Machine-learning estimates, not calculations

We ran ML-HSE06 on a complex of silver substituting for hafnium and a hydrogen interstitial in monoclinic HfO2 (remark: shallow levels aren't counted) and found that its transition level above valence band (0/-1) is 1.45 eV.